Values estimated by a neural network (not simulated directly)

ML-r2SCAN+rVV10 run on Pt5SnTe2 (I4/mmm) finished: shear modulus μ = 35.4 GPa
ML-r2SCAN run on Li6Zn2Nb5Sb5O30 (P1) finished: shear modulus μ = 85 GPa
ML-r2SCAN run on HoO (holmium monoxide) (Fm-3m) finished: shear modulus μ = 84 GPa
ML-r2SCAN run on TaCoSi (P422) finished: shear modulus μ = 145 GPa
ML-r2SCAN run on Y2Au2Pd3 (C2/m) finished: shear modulus μ = 38.7 GPa
ML-r2SCAN+rVV10 run on Cu(H2AsO2)2 (Pbca) finished: shear modulus μ = 11.3 GPa
ML-r2SCAN run on La14InSn (P4/mmm) finished: shear modulus μ = 17.6 GPa
ML-r2SCAN run on LaMnIr4 (P4/mmm) finished: shear modulus μ = 82 GPa
ML-r2SCAN run on AsPaO5 (C2/c) finished: shear modulus μ = 55 GPa
ML-r2SCAN+rVV10 run on La2Se5 (Cmcm) finished: shear modulus μ = 30.7 GPa
ML-r2SCAN run on Pu2S (P4/nmm) finished: shear modulus μ = 38.8 GPa
ML-r2SCAN+rVV10 run on KTi4TaO2H4 (P63/mmc) finished: shear modulus μ = 70 GPa
ML-PBEsol run on Sc17TiB36 (R-3m) finished: shear modulus μ = 210 GPa
ML-r2SCAN run on ZrSc6In2NiRh (P4mm) finished: shear modulus μ = 40.0 GPa
ML-r2SCAN run on Na4SrCaCe2S8 (P2/m) finished: shear modulus μ = 25.4 GPa
ML-r2SCAN run on U2Ru3P (R-3m) finished: shear modulus μ = 57 GPa